hexagonal SnMo4GeC2 (No. 187) / ML-r2SCAN, quasi-harmonic to first order / mean linear thermal expansion at 300 K by r2SCAN: 8.3 10⁻⁶/K
tetragonal Mn21W2B6 (No. 107) / ML-r2SCAN, quasi-harmonic to first order / mean linear thermal expansion at 300 K by r2SCAN: 11.1 10⁻⁶/K
orthorhombic Ru2IrGd (No. 63) / ML-r2SCAN, quasi-harmonic to first order / mean linear thermal expansion at 300 K by r2SCAN: 7.7 10⁻⁶/K
hexagonal Nb3GaSi4As2Ir5 (No. 187) / ML-r2SCAN, quasi-harmonic to first order / mean linear thermal expansion at 300 K by r2SCAN: 6.8 10⁻⁶/K